Machine-learning estimates, not calculations

Au(001) on Mo2N(101) (anti-anatase structure) was studied in estimated r2SCAN+rVV10 (remark: this method has passed no lab check, and failed one on pairs that react), where its work of separation equals 2.51 J/m². Within estimated r2SCAN+rVV10, the monoclinic HgCdO2(100)/monoclinic V2O5(001) interface is found to have a work of separation of 0.55 J/m². the rhombohedral RbDyO2(10-14)/tetragonal AgTcO4(001) interface was studied in estimated r2SCAN+rVV10, where its work of separation equals 0.81 J/m². Within estimated r2SCAN+rVV10, the rhombohedral Sr3V2O8(01-15)/tetragonal SnO(001) interface is found to have a work of separation of 0.4 J/m². Within estimated r2SCAN+rVV10, the cubic ThRh3(111)/cubic YPd3(110) interface is found to have a work of separation of 3.2 J/m². Within estimated r2SCAN+rVV10, Tl(0001) on Sr-ended SrZrO3(010) (orthorhombic perovskite structure) (remark: this method failed a lab check: a work of adhesion's change between two substrates) is found to have a work of separation of 0.6 J/m². the hexagonal LaGa2(0001)/hexagonal ZnS(0001)A interface was studied in estimated r2SCAN+rVV10 (remark: this method failed a lab check: work of separation), where its work of separation equals 1.7 J/m². Within estimated r2SCAN+rVV10, Fm-3m PaAs(100) on C2/c BiVO4(010) (remark: this method failed a lab check: work of separation) is found to have a work of separation of 2.04 J/m². the cubic Bi2Ru2O7(111)/cubic Ar(111) interface was studied in estimated r2SCAN+rVV10 (remark: this method failed a lab check: work of separation), where its work of separation equals 0.21 J/m². Within estimated r2SCAN+rVV10, Pbcn W2C(010) on Pnma GdAlO3(001) (remark: this method failed a lab check: work of separation) is found to have a work of separation of 2.62 J/m². the tetragonal Ti4O5(100)/tetragonal Sr4P2O(110) interface was studied in estimated r2SCAN+rVV10 (remark: this method failed a lab check: work of separation), where its work of separation equals 0.94 J/m². Ce(001) on Ti-ended Ti2SnC(0001) (211 MAX structure) was studied in estimated r2SCAN+rVV10 (remark: this method has passed no lab check, and failed one on pairs that react), where its work of separation equals 2.84 J/m².